formula  space group  theory  high-frequency relative permittivity
Zr3Al4Zn6Te3S15  P63mc  ML-DFT-HSE06  6.38
RbSO3F  C2/m  ML-DFT-HSE06  2.03